Neural-network predictions for known or invented materials (not first-principles results)

ML-r2SCAN gives HfGaAlSc (I4̄m2) a predicted band gap of 0.0 eV.

ML-r2SCAN gives Ag4(SeO4)I2 (Pna21) a predicted band gap of 1.4 eV.